Estimated by a model fitted to DFT

| compound | case | theory | result |
|---|---|---|---|
| orthorhombic Si2N2O | substitutional Cd on the Si site with a single C atom replacing Si as its nearest neighbour | surrogate HSE06 | binding energy (positive if they attract) (between neutral defects) 1.23 eV |
| monoclinic HfO2 | nearest-neighbor pair of a Li interstitial and P on the O site | surrogate HSE06 | binding energy for E_F pinned at mid-gap 0.49 eV |